Estimates for ideal, clean interfaces

P4/mbm Hf3Si2(100) on Fm-3m ZrN(100) by surrogate r²SCAN+rVV10 -> work of separation 2.7 J/m²
fcc Pt(111) deposited on pyroxene-type BiGaO3(100) by surrogate r²SCAN+rVV10 (remark: this method failed a lab check: work of separation) -> work of separation 1.5 J/m²
I41/amd MoB(001) on Fm-3m TaC(100) by surrogate r²SCAN+rVV10 -> work of separation 4.2 J/m²
orthorhombic ZrGe2(021) deposited on cubic RuAl(111) by surrogate r²SCAN+rVV10 -> work of separation 4.3 J/m²
I4/mmm TiGa3(001) on R-3m RbHoSe2(10-14) by surrogate r²SCAN+rVV10 (remark: this method failed a lab check: work of separation) -> work of separation 0.9 J/m²
cubic Laves phase PrPt2(110) deposited on orthorhombic ScSi(010) by surrogate r²SCAN+rVV10 -> work of separation 3.2 J/m²
orthorhombic HfSi(001) deposited on orthorhombic FeB(210) by surrogate r²SCAN+rVV10 -> work of separation 2.7 J/m²
tetragonal TiH2(112) deposited on cubic ScPd3(110) by surrogate r²SCAN+rVV10 -> work of separation 2.8 J/m²
Fe(110) on TiSi2(010) (C49 structure) by surrogate r²SCAN+rVV10 (remark: this method has passed no lab check, and failed one on pairs that react) -> work of separation 3.9 J/m²
Mo2C(111) covered by Ni(111) by surrogate r²SCAN+rVV10 (remark: this method has passed no lab check, and failed one on pairs that react) -> work of separation 3.6 J/m²
hexagonal TiSe(10-10) deposited on β-W(110) by surrogate r²SCAN+rVV10 -> work of separation 3 J/m²
rutile-structured TiO2(100) covered by AgMg(110) by surrogate r²SCAN+rVV10 (remark: this method failed a lab check: a work of adhesion's change between two substrates) -> work of separation 1.2 J/m²
rutile RuO2(100) deposited on matlockite-type PbBrF(001) by surrogate r²SCAN+rVV10 (remark: this method failed a lab check: work of separation) -> work of separation 0.3 J/m²
tetragonal CuGaSe2(110) deposited on cubic AlAs(100) by surrogate r²SCAN+rVV10 -> work of separation 0.9 J/m²
Fm-3m Co2FeSi(110) on Pnma NdGaO3(001) by surrogate r²SCAN+rVV10 (remark: this method failed a lab check: work of separation) -> work of separation 1.9 J/m²
orthorhombic antiperovskite Sr3SiO(100) deposited on orthorhombic Pb3O4(100) by surrogate r²SCAN+rVV10 -> work of separation 1.6 J/m²